ML estimates for materials that may not exist (not simulated directly).

When Sb(0001) on MgO(001) (rock salt structure) is calculated with ML-r2SCAN+rVV10 with HSE06 band edges, the n-type Schottky barrier height is 4.5 eV.

When In on Ca's site in AgCa2InS4 (space group I-42m) (in the growth that favours it most) is calculated with ML-r2SCAN with HSE06 band edges (remark: further charges may be stable), the defect formation enthalpy with the Fermi energy at midgap is 0.4 eV.

We ran ML-r²SCAN on Ti2Bi4S5O5 (space group #189) and found that its clamped-ion dielectric permittivity ε(∞) is 11.

We ran an ML model of the study of a defect (r2SCAN, against HSE06's band edges, with one trapped carrier's self-interaction removed) on Fe on Cd's site in CdZnS2 (space group P-4m2) (remark: further charges may be stable) and found that its defect formation energy at mid-gap under the most favorable growth conditions is 0.2 eV.